Values estimated by a neural network (not calculations).

crystal & space group & system & theory & remark & result \\
\hline
α-Al (100)/trigonal BiPO$_{4}$ (10$\bar{1}$0) interface & - & - & ML-r²SCAN+rVV10 with HSE06 band edges & this method failed a lab check & Schottky barrier height for electrons 1.43 eV \\
Co$_{6}$AlGe & P4/mmm, no. 123 & - & ML-r²SCAN & - & bulk modulus 192 GPa \\
α-Ta (100)/orthorhombic PtSi (100) & - & - & ML-r²SCAN+rVV10 & this method failed a lab check & interfacial work of separation 4.60 J/m2 \\
K$_{5}$V$_{10}$O$_{27}$F & Pm, no. 6 & - & ML-r²SCAN & - & effective mass of holes 10.3 mₑ \\
amorphous As30Sb5Se32Te33 & - & - & ML-r²SCAN+D3 & a learned potential made the glass & E$_{form}$ 0.03 eV per atom \\
Ba$_{3}$La$_{6}$Al$_{3}$In$_{2}$Sn$_{6}$ & Cmcm, no. 63 & - & ML-GGA-PBEsol & - & room-temperature resistivity 143 micro-ohm cm \\
Bi$_{12}$Ir$_{15}$Sb$_{5}$As$_{16}$ & R3, no. 146 & - & ML-HSE & - & predicted band gap 0.66 eV \\
ordered SrP$_{0.2}$Sb$_{0.8}$ & Immm, no. 71 & - & ML-r²SCAN+rVV10 & - & modulus of rigidity (G) 18.9 GPa \\
PbTiO$_{3}$/BaSnO$_{3}$ heterostructure on Ba$_{0.5}$Ca$_{0.5}$Hf$_{0.5}$Ti$_{0.5}$O$_{3}$(001) & - & - & an ML model of a dielectric-dependent hybrid + SOC & this method failed a lab check & CBM of BaSnO$_{3}$ relative to PbTiO$_{3}$ -0.50 eV \\
Sc$_{4}$Si$_{3}$Sb$_{2}$As$_{2}$S$_{12}$(0001) & R$\bar{3}$m, no. 166 & - & ML-r²SCAN & - & specific surface energy 0.03 J/m2 \\
Fr4LiCaAm2InF18 & R-3c & - & ML-r²SCAN & - & electron effective mass 34 mₑ \\
Sr$_{2}$LaMg & P4mm, no. 99 & - & ML-r²SCAN & - & formation energy from the elements 0.01 eV per atom \\
cubic MgAu (111)/monoclinic Y$_{2}$GeO$_{5}$ (10$\bar{1}$) interface & - & - & ML-r²SCAN+rVV10 with HSE06 band edges & this method failed a lab check & Schottky barrier height for electrons 1.30 eV \\
BaMoO4 & I41/a & Cl on O's site & ML-r²SCAN with HSE06 band edges & further charges may be stable & (0/-1) level relative to the valence band maximum 5.12 eV \\
K$_{2}$LiAg$_{5}$Br$_{2}$F$_{14}$ & C2/c, no. 15 & - & ML-r²SCAN & - & electron effective mass 8.2 mₑ \\
Hf-terminated orthorhombic perovskite-structured SrHfO$_{3}$ (101)/Pd (001) interface & - & - & ML-r²SCAN+rVV10 with HSE06 band edges & - & Schottky barrier height for electrons 3.25 eV \\
BaAg$_{2}$O$_{2}$ & I4$_{1}$/amd, no. 141 & magnesium substitutional on silver & ML-HSE & further charges may be stable & (+1/0) level relative to the valence band maximum 2.69 eV \\
Ca2MgMo3O12 & P2/c & - & ML-r²SCAN+U, with HSE06's ε∞ & - & static ε$_{r}$ 11.4 \\
SrTcO$_{3}$ & C2/c, no. 15 & interstitial strontium (Sr$_{\mathrm{i}}$) diffusion, ion charge: 2, path: the easiest & ML-HSE06 on a learned potential's paths & - & migration energy 0.76 eV \\
Hf$_{3}$In$_{4}$Si$_{2}$ & I2$_{1}$3, no. 199 & - & ML-r²SCAN, quasi-harmonic to first order & - & r2SCAN-calculated average linear thermal expansivity at T = 300 K 12.9 ×10⁻⁶ K⁻¹ \\
Pm-3m SrHg(100) on P63/mmc InGaO3(11-20) & - & - & ML-r²SCAN+rVV10 & this method failed a lab check & interfacial work of separation 2.17 J/m2 \\
Ti$_{5}$Ni$_{3}$As$_{3}$P$_{4}$(11$\bar{2}$1) & P$\bar{6}$2m, no. 189 & - & an ML model of the study of adsorption in HSE06 (starting from r²SCAN+rVV10's structures) & - & H adsorption energy (HSE06) -0.74 eV \\
La$_{0.5}$Bi$_{0.5}$InO$_{3}$/SrHfO$_{3}$ heterostructure on BiGaO$_{3}$(001) & - & - & an ML model of a dielectric-dependent hybrid + SOC & this method failed a lab check & CBM of SrHfO$_{3}$ relative to La$_{0.5}$Bi$_{0.5}$InO$_{3}$ 1.13 eV \\
SrTiO3/PbHf0.75Ti0.25O3 on PbZr0.25Ti0.75O3(001) & - & - & an ML model of a dielectric-dependent hybrid + SOC & this method failed a lab check & VBM of SrTiO$_{3}$ relative to PbHf$_{0.75}$Ti$_{0.25}$O$_{3}$ -0.66 eV \\
ZrMnCrC & Cmcm & Zr migration by the vacancy mechanism, path: the easiest & ML-r²SCAN on a learned potential's paths & - & migration energy 2.38 eV \\
a-Sb$_{25}$Se$_{71}$Te$_{4}$ & - & - & ML-r²SCAN+D3 & a learned potential made the glass & predicted E$_{g}$ (without band tails) 0.96 eV \\
Rh(111) on PbO(001) (litharge structure) & - & - & ML-r²SCAN+rVV10 with HSE06 band edges & - & Schottky barrier height for electrons 0.80 eV \\
TiMnV$_{2}$BIr$_{10}$Rh(112) & P4/mmm, no. 123 & - & ML-RPBE & - & CH$_{3}$ adsorption energy (RPBE) 0.37 eV \\
Ba$_{3}$Zn$_{13}$Cu$_{6}$Ni$_{6}$Au$_{6}$ & P4mm, no. 99 & - & ML-r²SCAN & - & plasma energy 4.15 eV \\
4H-SiC (000$\bar{1}$) covered by ScCu$_{2}$Ga & - & - & ML-r²SCAN with HSE06 band edges & this method failed a lab check & Schottky barrier height for electrons 1.16 eV \\
Ac4Cr2HgAsSe7 & P2/m & - & ML-r²SCAN & - & modulus of rigidity (G) 25.0 GPa \\
a-Fe$_{51}$Ge$_{43}$W$_{6}$ & - & - & ML-r²SCAN & a learned potential made the glass; the modulus is about 15% above a fully relaxed glass's & E 107 GPa \\